ML estimates for known or invented materials (not simulated directly).

ML-r2SCAN+rVV10 run on cubic argon(100)/hexagonal SrCuAs(10-10) stack (remark: this method failed a lab check) finished: interface separation energy = 0.12 J/m²